Rough figures, taken from calculations and perturbed at random

Task: estimate the approximate r2SCAN result for Mo interstitial migration in Al2O3 (space group R-3c, no. 167) (corundum, q = +2, unpaired electrons: 2) (remark: 1 of the search's elastic bands or relaxations gave no result, which could hide a lower path).
Answer: migration barrier (along [0 0 1]) 3.91 eV

Task: estimate the approximate r2SCAN result for Fe interstitial migration in InGaZnO4 (space group P2/m, no. 10) (ordered crystalline, q = +2, unpaired electrons: 4).
Answer: migration barrier (along [0 1 0]) 0.73 eV

Task: estimate the approximate HSE06 result for Mo migration by the interstitial mechanism in SiC (space group P63mc) (4H, charge +1, unpaired electrons: 1).
Answer: migration barrier (within the (0 0 1) plane) 3.69 eV

Q: What does approximate HSE06 give for Mo interstitial migration in ZnO (q = +4, unpaired electrons: 2) (remark: In r2SCAN a form with the displaced host atom further from the guest, or the host further rearranged, lies up to 0.8 eV below the lowest compact form)?
A: The migration barrier (within the (0 0 1) plane) is 0.91 eV.

Task: estimate the approximate HSE06 result for Ta interstitial migration in HfO2 (space group P2_1/c, no. 14) (monoclinic, q = +2, unpaired electrons: 1).
Answer: migration barrier (along [1 0 1]) 2.41 eV

Q: What does approximate r2SCAN give for diffusion of Mg-site Sc via Mg vacancies in MgO (q = -1)?
A: The migration barrier (in all three dimensions) is 2.76 eV.